Properties predicted by machine learning for real and hypothetical materials

[ML-r²SCAN] Ta5AlB2 in #140: interband ε2 (1.5 eV) = 24.6